Machine-learning estimates for materials that may not exist (not first-principles results):

ML-r²SCAN run on glassy Co64Ge18Zr18 (remark: a learned potential made the glass) finished: formation energy per atom (E_form) = -0.14 eV/atom
ML-r²SCAN run on Cu3P4O6F6 (Cm, #8) finished: predicted Eg = 0.44 eV